ML estimates for known or invented materials (not first-principles results)

[ML-DFT (r2SCAN)] Al2B5 in Cmcm, No. 63: phonon-limited resistivity at 300 K = 12.9 μΩ cm
[ML-DFT (r2SCAN)] Ga3Ge in P2/m: phonon-limited resistivity at 300 K = 13.7 μΩ cm
[ML-DFT-PBEsol] Zn2O in Pm, No. 6: phonon-limited resistivity at 300 K = 22.9 μΩ cm
[ML-DFT-PBEsol] LaRuB in Pnma, No. 62: phonon-limited resistivity at 300 K = 93 μΩ cm
[ML-DFT (r2SCAN)] InMo3O6 in P6322, No. 182: phonon-limited resistivity at 300 K = 66 μΩ cm
[ML-DFT-PBEsol] HoY2Sb2 in I4/mmm, No. 139: phonon-limited resistivity at 300 K = 45.6 μΩ cm
[ML-DFT (r2SCAN)] Ce2S in P63/mmc, No. 194: phonon-limited resistivity at 300 K = 71 μΩ cm
[ML-DFT-PBEsol] Na11Zn2O8 in Pmm2, No. 25: phonon-limited resistivity at 300 K = 64 μΩ cm
[ML-DFT (r2SCAN)] YAlAg in F-43m, No. 216: phonon-limited resistivity at 300 K = 40.4 μΩ cm
[ML-DFT (r2SCAN)] Cr2TiB4N in R-3m, No. 166: phonon-limited resistivity at 300 K = 32.6 μΩ cm
[ML-DFT (r2SCAN)] Pd5BaAs in P4/mmm, No. 123: phonon-limited resistivity at 300 K = 21.0 μΩ cm
[ML-PBEsol with spin–orbit coupling] YbAl2CoH3Ir in C2/m, No. 12: phonon-limited resistivity at 300 K = 35.9 μΩ cm
[ML-DFT (r2SCAN)] CaCr5O8 in F-43m, No. 216: phonon-limited resistivity at 300 K = 145 μΩ cm
[ML-DFT (r2SCAN)] ZrNi2B2 in Cmc21, No. 36: phonon-limited resistivity at 300 K = 35.7 μΩ cm
[ML-DFT (r2SCAN)] Nb25Sn10Mo3Ir2 in P-4m2, No. 115: phonon-limited resistivity at 300 K = 95 μΩ cm
[ML-DFT-PBEsol] Hf2Fe3Th in P63/mmc, No. 194: phonon-limited resistivity at 300 K = 67 μΩ cm